Estimated by a model fitted to DFT

{"compound": "C", "space_group": "Fd-3m", "system": "Y migration by the vacancy mechanism, diamond-cubic, on C's site, paired with a vacancy of C, charge 0", "method": "ML-r2SCAN", "migration barrier [eV]": 9.5}
{"compound": "wurtzite gallium nitride", "space_group": "P63mc", "system": "(Ga(i)–Nb(Ga)) defect complex", "method": "ML-HSE06", "binding energy of the complex for (Nb(Ga)–Ga(i))^{+1} formed from Nb(Ga)^{0} + Ga(i)^{+1} (isolated defects minus complex) [eV]": 1.4}
{"compound": "SiC", "space_group": "F-43m", "system": "Bi migration by the vacancy mechanism, 3C, on C's site, paired with a vacancy of C, charge +2", "method": "ML-predicted r2SCAN", "migration barrier [eV]": 7.25}
{"compound": "polar orthorhombic hafnia", "space_group": "Pca21", "system": "(Na(i)–Y(Hf)) defect complex", "method": "ML-estimated HSE06", "remark": "shallow levels aren't counted", "ε(0/−2) − E_v [eV]": 5.72}
{"compound": "α-Al2O3", "space_group": "R-3c", "system": "Be on Al's site next to Fe on Al's site", "method": "ML-predicted HSE06", "remark": "shallow levels aren't counted", "ε(+2/+1) − E_v [eV]": 0.39}
{"compound": "InGaZnO4 (IGZO)", "space_group": "P2/m", "system": "(Sc(Ga)–Nb(In)) defect complex, alloy in an ordered configuration", "method": "surrogate HSE06", "binding energy of the complex for E_F at midgap (isolated defects minus complex) [eV]": 0.14}
{"compound": "rutile tin dioxide", "system": "diffusion of interstitial Fe, triply positive", "method": "estimated HSE06", "migration barrier [eV]": 0.52}
{"compound": "rutile GeO2", "space_group": "P42/mnm", "system": "As on O's site next to Ga on Ge's site", "method": "estimated HSE06", "remark": "shallow levels aren't counted", "ε(+4/+2) − E_v [eV]": 1.26}
{"compound": "w-aluminum nitride", "system": "(Li(i)–Ge(Al)) defect complex", "method": "ML-HSE06", "remark": "shallow levels aren't counted", "ε(−1/−2) − E_v [eV]": 5.58}
{"compound": "zinc-blende indium phosphide", "system": "diffusion of interstitial Be, net charge 0", "method": "ML-r2SCAN", "migration barrier [eV]": 1.02}
{"compound": "diamond cubic silicon", "system": "(F(i)–Ag(Si)) defect complex", "method": "ML-HSE06", "remark": "shallow levels aren't counted", "ε(+1/0) − E_v [eV]": 0.44}
{"compound": "diamond-cubic germanium", "space_group": "Fd-3m", "system": "(Lu(Ge)–Ga(Ge)) defect complex", "method": "estimated HSE06", "binding energy of the complex for (Ga(Ge)–Lu(Ge))^{-2} formed from Ga(Ge)^{-1} + Lu(Ge)^{-1} (isolated defects minus complex) [eV]": -0.42}
{"compound": "BAs", "space_group": "F-43m", "system": "Pd migration by the interstitial mechanism, zinc-blende, charge +2", "method": "surrogate r2SCAN", "migration barrier [eV]": 1.79}
{"compound": "BeO", "space_group": "P63mc", "system": "Cl migration by the vacancy mechanism, wurtzite, on O's site, paired with a vacancy of O, charge +1", "method": "ML-estimated r2SCAN", "migration barrier [eV]": 5.08}
{"compound": "zinc-blende cadmium telluride", "space_group": "F-43m", "system": "(O(Te)–Ca(Cd)) defect complex", "method": "surrogate HSE06", "binding energy of the complex for (Ca(Cd)–O(Te))^{0} formed from Ca(Cd)^{0} + O(Te)^{0} (isolated defects minus complex) [eV]": 0.58}
{"compound": "zircon-type hafnium silicate", "system": "(S(O)–O(Hf)) defect complex", "method": "ML-predicted HSE06", "binding energy of the complex for (O(Hf)–S(O))^{+2} formed from O(Hf)^{0} + S(O)^{+2} (isolated defects minus complex) [eV]": 3.47}